Estimates, from a fitted model

# ML-estimated Debye temperature Θ_D [K]
SrZn4As12 273
TiB2Ir2 335
Ca8Sn3O5 356
AlPd4Te4 187
InRh2 277
NaBi2 123
Sr2CuTe0.12W0.88O6 364
P0.06Ba0.94NiSn3 243
Eu2As2S6 236
Ga2Zn4SO10 395
TiNbTaO 359
GdGe3Ir 285
CaSnPd 239
Li2Mg9PrAu3Pd3 255
RbOs2S6 213
Zr3Sb7 285